Machine-learning estimates, not calculations

baddeleyite-type hafnium oxide, defect pair of interstitial Cu and interstitial Cu; ML-estimated HSE06 hybrid DFT; binding energy of the complex (isolated defects minus complex) for (Cu_i–Cu_i)^•• from Cu_i^• + Cu_i^•: 0.14 eV